{"formula": "Sn2CaF11", "sg": "Ibam, #72", "xc": "ML-r2SCAN meta-GGA", "formation energy [eV/atom]": -2.8}
{"formula": "Ti3NiO7", "sg": "P1", "xc": "ML-HSE06 hybrid DFT", "optical dielectric constant": 5.5}
{"formula": "Rh3Ru4Zr3Mg6Hf6", "sg": "C2/m, #12", "case": "(201) facet", "xc": "ML-r2SCAN meta-GGA", "γ_surf [J/m2]": 1.6}
{"formula": "Au15PdAl2", "sg": "I-4, #82", "xc": "ML-r2SCAN meta-GGA", "shear modulus G [GPa]": 22}
{"formula": "tetragonal perovskite cesium lead iodide dibromide", "sg": "P4/mbm, #127", "xc": "ML-r2SCAN meta-GGA", "electron band mass [m₀]": 0.25}
{"formula": "Cd2Zn5BaS8", "sg": "Pmn2_1, #31", "xc": "ML-r2SCAN meta-GGA", "electron band mass [m₀]": 0.23}
{"formula": "Im-3m Nb(110) on Cmce P(010)", "xc": "ML-r2SCAN+rVV10", "remark": "this method failed a lab check", "work of separation [J/m2]": 2.9}
{"formula": "ZnBe3Te2S2", "sg": "Pnnm, #58", "case": "vacancy on the Zn sublattice, optimal growth conditions for forming the defect", "xc": "ML-r2SCAN with HSE06 band edges", "remark": "further charges may be stable", "ΔH_f (E_F = E_VBM + E_g/2) [eV]": 0.4}
{"formula": "Ag2Al2HfGeO8", "sg": "P4_1, #76", "case": "substitutional Ga impurity at the Ag site", "xc": "ML-HSE06 hybrid DFT", "remark": "further charges may be stable", "(0/+) charge transition level above the VBM [eV]": 2.6}
{"formula": "CoTe6O13", "sg": "P-1, #2", "case": "Co and Te on each other's sites, charge: 0", "xc": "ML-r2SCAN+U", "site-exchange energy for two neighboring atoms [eV]": 1.9}
{"formula": "crystalline zirconium nitride on top of a-Al2O3, with 7 interfacial O atoms per nm²", "xc": "ML-r2SCAN meta-GGA", "remark": "a learned potential made the glass", "unrelaxed interfacial separation energy per unit area [J/m2]": 4.2}
{"formula": "Sn3Ag3Cu2La10Sb2", "sg": "C2, #5", "case": "(001) facet", "xc": "ML-r2SCAN meta-GGA", "WF [eV]": 2.9}
{"formula": "AsTeO4Br", "sg": "Pnma, #62", "case": "(102) facet, from the bulk band edges", "xc": "ML-r2SCAN meta-GGA", "ionization potential [eV]": 7.4}
{"formula": "BiAl4Ba4SbSe13", "sg": "P321, #150", "case": "substitutional vanadium impurity at the Sb site", "xc": "ML-r2SCAN+rVV10 with HSE06 band edges", "remark": "further charges may be stable", "(-/0) charge transition level above the VBM [eV]": 1.3}
{"formula": "amorphous Ta–W–B (76 at.% Ta, 6 at.% W and 18 at.% B)", "xc": "ML-r2SCAN meta-GGA", "remark": "a learned potential made the glass", "formation energy relative to the pure elements [eV/atom]": 0.0}
{"formula": "NiUY2", "sg": "Pnma, #62", "xc": "ML-r2SCAN meta-GGA", "estimated bandgap energy [eV]": 0.0}
{"formula": "C10H21NO7", "sg": "P21/c", "xc": "ML-r2SCAN+rVV10", "formation energy [eV/atom]": -0.5}
{"formula": "U2K2Br3N3O22", "sg": "Imm2, #44", "xc": "ML-HSE06 hybrid DFT", "optical dielectric constant": 2.7}
{"formula": "trititanium pentaoxide", "sg": "C2, #5", "case": "300 K", "xc": "ML-r2SCAN+U", "isotopically pure lattice thermal conductivity [W/m·K]": 8}
{"formula": "AlGa2La6", "sg": "Immm, #71", "xc": "ML-r2SCAN meta-GGA", "free-carrier plasma frequency [eV]": 1.5}
{"formula": "NiZn3O4", "sg": "Pmn2_1, #31", "case": "(010) facet", "xc": "ML-r2SCAN meta-GGA", "ionization potential [eV]": 5.4}
{"formula": "NaKSe3", "sg": "Cmc2_1, #36", "xc": "ML-GW (G0W0@r2SCAN)", "estimated bandgap energy [eV]": 1.9}
{"formula": "film of yttrium oxide (110) on rhombohedral alumina(01-12), lattice match 2", "xc": "ML-r2SCAN+rVV10 with HSE06 band edges", "valence-band offset (film minus the substrate) [eV]": 0.3}
{"formula": "K2SrMgCl6", "sg": "P21/c", "xc": "ML-r2SCAN+rVV10", "hole effective mass [m₀]": 9}
{"formula": "amorphous ZnBOx (Zn:B = 70:30)", "xc": "ML-r2SCAN+rVV10", "remark": "a learned potential made the glass", "formation energy relative to the pure elements [eV/atom]": -1.9}
{"formula": "Sn8In6S19", "sg": "P1, #1", "case": "(010) facet", "xc": "ML-r2SCAN meta-GGA", "ionization potential [eV]": 5.5}
{"formula": "CuPtPdTi", "sg": "Cmm2, #35", "xc": "ML-r2SCAN meta-GGA", "formation energy [eV/atom]": -0.7}
{"formula": "Ni2Co7Sc3", "sg": "P1, #1", "xc": "ML-r2SCAN meta-GGA", "free-carrier plasma frequency [eV]": 2.7}
{"formula": "Ru8H24F6N7NiP", "sg": "P-1", "xc": "ML-r2SCAN+rVV10", "electron band mass [m₀]": 6}
{"formula": "Zr3Co/zinc oxide (10-10) contact", "xc": "ML-r2SCAN with HSE06 band edges", "remark": "this method failed a lab check", "electron Schottky barrier [eV]": -0.2}
{"formula": "In8SeSF2", "sg": "P-1", "xc": "ML-r2SCAN meta-GGA", "formation energy [eV/atom]": -0.8}
{"formula": "In0.4375Ga0.5625As0.625P0.375–magnesium sulfide heterointerface, (001) orientation, at the in-plane lattice constant of In0.3125Al0.6875P", "xc": "ML-HSE06 + spin-orbit coupling", "remark": "this method failed a lab check", "valence-band offset (first layer minus the second layer) [eV]": 2.5}